A fitted model's guesses (not calculations):

Ge3Si84B13 glass by ML-r2SCAN (remark: a learned potential made the glass; the modulus is about 15% above a fully relaxed glass's) → modulus of elasticity in tension 102 GPa
Pb3SnTe4 [Pm-3m], (100) surface by an ML model of the study of adsorption in HSE06 (starting from r²SCAN's structures) → E_ads of CO (HSE06) -0.06 eV